Within ML-r2SCAN meta-GGA, Ca2Rh4AlAg3 in P-4m2 is found to have a daylight through a 10 nm film of 27 %.

Within ML-r2SCAN meta-GGA, ZrTa2P6IrRu in Pm is found to have a daylight through a 10 nm film of 23 %.

RhRuSr2 in No. 160 was studied in ML-r2SCAN+rVV10, where its daylight through a 10 nm film equals 33 %.

Within ML-r2SCAN meta-GGA, Ge2LaRhSc in No. 119 is found to have a daylight through a 10 nm film of 26 %.

Ag2CuSSe3Ti in No. 8 was studied in ML-r2SCAN+rVV10, where its daylight through a 10 nm film equals 56 %.

Within ML-r2SCAN meta-GGA, Fe7La2P4 in No. 31 is found to have a daylight through a 10 nm film of 27 %.

La12Si2Sb5Se5 in P4mm was studied in ML-r2SCAN+rVV10, where its daylight through a 10 nm film equals 48 %.

Within ML-r2SCAN meta-GGA, Ca2CuIr in No. 38 is found to have a daylight through a 10 nm film of 33 %.